Compound  Symmetry  Theory  Interband ε2 (2 eV)
W4GaC2Bi  P-6m2  ML-r2SCAN  18.7
ordered Mg4.5Zn5.5Ga11  No. 71  ML-r2SCAN  35.9
Ni6FeGa5  No. 65  ML-r2SCAN  15.6
Sc5Cu4Al  No. 123  ML-r2SCAN  11.6
Mo2MnAu3  No. 194  ML-r2SCAN  26.9
Lu3Zr3Te4S4  Cmmm  ML-r2SCAN  6.7
ScRh5Mg4  P4/mmm  ML-r2SCAN  12.2
MnRuRh  No. 74  ML-r2SCAN  38.8
BaSr2Ca2Ga4  Fmm2  ML-r2SCAN  13.7
Sr7Li14Ca2Bi17  No. 164  ML-r2SCAN+rVV10  4.48
Mn4RhRu  No. 65  ML-r2SCAN  32.9
BaYCu2  No. 59  ML-r2SCAN  10.5
La3LiN  No. 62  ML-r2SCAN  11.9
LaAl3Fe7Si4  No. 42  ML-r2SCAN  19.8
Hf10Sc3Sb3  No. 189  ML-r2SCAN  22.2
Zr2Ni9Al  P4/mmm  ML-r2SCAN  34.9